Machine-learning estimates, not calculations

1. Nd2O3(0001) with an Y3TaO7(110) overlayer: ML-r2SCAN+rVV10 work of separation 2.2 J/m²
2. P6/mmm NbAu2(10-11) on P4/mmm FePt(001): ML-r2SCAN+rVV10 work of separation 4.77 J/m²
3. BiOF(001) with a KTbS2(10-14) overlayer: ML-r2SCAN+rVV10 work of separation 0.51 J/m²
4. Ba2NF(0001) with an YGa2(0001) overlayer: ML-r2SCAN+rVV10 (remark: this method failed a lab check: work of separation) work of separation 1.19 J/m²